Surrogate-model predictions

{"compound": "film of ErMg(111) (Pm-3m) on Pt3Te4(0001) (R-3m)", "method": "surrogate r2SCAN+rVV10", "separation work [J/m^2]": 2.56}
{"compound": "Pnnm CuSe2(010) on Pnma NiSi(111)", "method": "surrogate r2SCAN+rVV10", "separation work [J/m^2]": 1.86}
{"compound": "film of Fe(110) (Im-3m) on YPt3(111) (Pm-3m)", "method": "surrogate r2SCAN+rVV10", "separation work [J/m^2]": 3.74}
{"compound": "film of Ti3SiC2(0001) (P63/mmc) on ZnV2O6(10-1) (C2/m)", "method": "surrogate r2SCAN+rVV10", "remark": "this method failed a lab check: work of separation", "separation work [J/m^2]": 4.59}
{"compound": "film of NaI(100) (Fm-3m) on CdTe(110) (F-43m)", "method": "surrogate r2SCAN+rVV10", "separation work [J/m^2]": 0.25}
{"compound": "film of YGe3(010) (Cmcm) on Li(110) (Im-3m)", "method": "surrogate r2SCAN+rVV10", "separation work [J/m^2]": 2.28}
{"compound": "Cmcm TiSi2(021) on Pm-3m PdCu3(110)", "method": "surrogate r2SCAN+rVV10", "separation work [J/m^2]": 3.49}
{"compound": "film of TaN(100) (Fm-3m) on ThO2(110) (Fm-3m)", "method": "surrogate r2SCAN+rVV10", "remark": "this method failed a lab check: work of separation", "separation work [J/m^2]": 1.4}
{"compound": "Al(111) on KCl(001) (rock salt structure)", "method": "surrogate r2SCAN+rVV10", "remark": "this method failed a lab check: a work of adhesion's change between two substrates", "ideal work of separation (W_sep) [J/m^2]": 0.28}
{"compound": "film of Na(110) (Im-3m) on Au(110) (Fm-3m)", "method": "surrogate r2SCAN+rVV10", "separation work [J/m^2]": 1.91}
{"compound": "film of Nb5B6(010) (Cmmm) on TaON(11-1) (P21/c)", "method": "surrogate r2SCAN+rVV10", "remark": "this method failed a lab check: work of separation", "separation work [J/m^2]": 3.3}
{"compound": "film of SrHg(100) (Pm-3m) on Na3OCl(100) (Pm-3m)", "method": "surrogate r2SCAN+rVV10", "remark": "this method failed a lab check: work of separation", "separation work [J/m^2]": 0.9}
{"compound": "Fm-3m Rh(111) on I4/mmm BaO2(001)", "method": "surrogate r2SCAN+rVV10", "remark": "this method failed a lab check: work of separation", "separation work [J/m^2]": 0.95}
{"compound": "Im-3m Ta(110) on Pm-3m Cu3Au(110)", "method": "surrogate r2SCAN+rVV10", "separation work [J/m^2]": 3.97}
{"compound": "film of CuAu3(100) (Pm-3m) on Fe(110) (Im-3m)", "method": "surrogate r2SCAN+rVV10", "separation work [J/m^2]": 3.72}
{"compound": "Cd(0001) on a GeO2(110) (rutile structure) substrate", "method": "surrogate r2SCAN+rVV10", "remark": "this method failed a lab check: a work of adhesion's change between two substrates", "ideal work of separation (W_sep) [J/m^2]": 0.7}
{"compound": "Fd-3m PrPt2(100) on R-3m Ba2NF(10-14)", "method": "surrogate r2SCAN+rVV10", "remark": "this method failed a lab check: work of separation", "separation work [J/m^2]": 1.78}
{"compound": "film of VIr3(110) (Pm-3m) on SiO2(10-10) (P3221)", "method": "surrogate r2SCAN+rVV10", "remark": "this method failed a lab check: work of separation", "separation work [J/m^2]": 3.12}
{"compound": "film of HoHg(100) (Pm-3m) on B6As(0001) (R-3m)", "method": "surrogate r2SCAN+rVV10", "remark": "this method failed a lab check: work of separation", "separation work [J/m^2]": 3.55}
{"compound": "film of PtTe(0001) (R-3m) on CaHI(001) (P4/nmm)", "method": "surrogate r2SCAN+rVV10", "remark": "this method failed a lab check: work of separation", "separation work [J/m^2]": 0.24}
{"compound": "film of LaZn5(10-10) (P6/mmm) on CaMg2Sb2(0001) (P-3m1)", "method": "surrogate r2SCAN+rVV10", "remark": "this method failed a lab check: work of separation", "separation work [J/m^2]": 1.34}
{"compound": "film of TbHg(100) (Pm-3m) on CoCr2O4(100) (Fd-3m)", "method": "surrogate r2SCAN+rVV10", "remark": "this method failed a lab check: work of separation", "separation work [J/m^2]": 4.02}
{"compound": "film of TiAl(001) (P4/mmm) on Ir3Si(001) (I4/mcm)", "method": "surrogate r2SCAN+rVV10", "separation work [J/m^2]": 6.48}
{"compound": "film of CdGeAs2(110) (I-42d) on PrOI(001) (P4/nmm)", "method": "surrogate r2SCAN+rVV10", "separation work [J/m^2]": 0.2}